Estimated by a model fitted to DFT

We ran ML-r²SCAN+rVV10 on a B2 VTc(111)/bcc V(110) stack and found that its interfacial work of separation is 5.2 J/m2.

We ran ML-r²SCAN+rVV10 on a B2 TbMg(110)/monoclinic Pt3Si(110) stack and found that its interfacial work of separation is 3.8 J/m2.

We ran ML-r²SCAN+rVV10 on a hexagonal GaN(10-10)/rosiaite-type PbSb2O6(11-20) stack and found that its interfacial work of separation is 2.1 J/m2.

We ran ML-r²SCAN+rVV10 on an orthorhombic antiperovskite Ba3GeO(010)/cubic LiCl(100) stack and found that its interfacial work of separation is 0.5 J/m2.

When a fcc Cu(111)/rhombohedral Bi4Se3(0001) stack is calculated with ML-r²SCAN+rVV10, the interfacial work of separation is 1.2 J/m2.

When a tetragonal CuAu(001)/fcc Pd(111) stack is calculated with ML-r²SCAN+rVV10, the interfacial work of separation is 3.9 J/m2.

We ran ML-r²SCAN+rVV10 on a hexagonal Mo2GaC(0001)/tetragonal Zr5Te4(110) stack and found that its interfacial work of separation is 2.6 J/m2.

We ran ML-r²SCAN+rVV10 on a hexagonal NbAu2(11-20)/cubic MnSe(100) stack (remark: this method failed a lab check: work of separation) and found that its interfacial work of separation is 1.7 J/m2.

We ran ML-r²SCAN+rVV10 on a hexagonal HfB2(0001)/hexagonal Ti2AlC(0001) stack and found that its interfacial work of separation is 8.6 J/m2.

We ran ML-r²SCAN+rVV10 on Pt3Sn(111) on IrO2(100) (rutile structure) (remark: this method has passed no lab check, and failed one on pairs that react) and found that its interfacial work of separation is 2.3 J/m2.

When a tetragonal CoGa3(100)/fcc Pt(111) stack is calculated with ML-r²SCAN+rVV10, the interfacial work of separation is 3.8 J/m2.

We ran ML-r²SCAN+rVV10 on a cubic TiN(100)/orthorhombic LaRh(001) stack and found that its interfacial work of separation is 1.6 J/m2.

We ran ML-r²SCAN+rVV10 on an orthorhombic InPO4(010)/tetragonal Ba2HfS4(110) stack and found that its interfacial work of separation is 1 J/m2.

When an orthorhombic Zr2Se(100)/monoclinic Hf2Te(001) stack is calculated with ML-r²SCAN+rVV10, the interfacial work of separation is 1.2 J/m2.

When P-6m2 InSe(0001) on P-3m1 CaMg2Bi2(0001) is calculated with ML-r²SCAN+rVV10, the interfacial work of separation is 0.3 J/m2.

When an ε-Cu15Si4(110)/cubic antiperovskite Ca3PN(110) stack is calculated with ML-r²SCAN+rVV10 (remark: this method failed a lab check: work of separation), the interfacial work of separation is 2 J/m2.